# Neural-network predictions for possibly hypothetical materials

ML-r²SCAN run on Sc3RhIn2 [P4mm] finished: density = 6.34 g/cm³
ML-r²SCAN+U run on NbCrMo2O8 [Immm] finished: density = 5.77 g/cm³
ML-r²SCAN run on Ba3AlBiMo2O12 [P21, monoclinic] finished: density = 5.92 g/cm³
ML-r²SCAN run on Ca4Sb7PPd4O32 [P31c, trigonal] finished: density = 5.42 g/cm³
ML-r²SCAN run on La3TiMn2VCoN8 [P4mm, tetragonal] finished: density = 6.44 g/cm³
ML-r²SCAN run on Hf2Tl2At2O9 [Pnma] finished: density = 9.3 g/cm³
ML-r²SCAN+rVV10 run on LaMg3Sb3 [P63/mmc, hexagonal] finished: density = 4.42 g/cm³
ML-r²SCAN run on ZrTe2O8 [Pmn21, orthorhombic] finished: density = 5.34 g/cm³